lithium cadmium tin telluride Li2CdSnTe4 [#121], Mg_{Sn} by an ML model of the study of a defect (r²SCAN, against HSE06's band edges) (remark: further charges may be stable) => defect's formation energy in mid-gap, under the growth that favours it 1.26 eV
2L-As2Te2S by ML-r²SCAN+rVV10 (remark: this method failed a lab check) => work of separation 0.326 J/m²
HfMo2 (111)/In4Se3 (100) interface by ML-r²SCAN+rVV10 with HSE06 band edges (remark: this method failed a lab check) => electron barrier 0.00 eV
Hf3Ti7Br7N11 [Pm] by ML-HSE06 with spin-orbit coupling where it matters, averaged at 300 K, over all directions => mean hole mass in HSE06 0.67 mₑ
Y2Ti4Al3Ni15Ru4 [Fm-3m] by ML-DFT-r2SCAN (remark: without LO-TO splitting) => highest zone-center phonon 367 cm-1
monolayer MoSSe (Se side down) on Ti2CCl2 by ML-r²SCAN+rVV10 with HSE06 band edges (remark: this method failed a lab check) => electron barrier 1.10 eV
Ga4GeSb2Te [#111] by ML-HSE06+D3 => formation energy -0.17 eV/atom
SiC2N6H12F6 [#12] by ML-r²SCAN+rVV10 => bulk modulus 21.1 GPa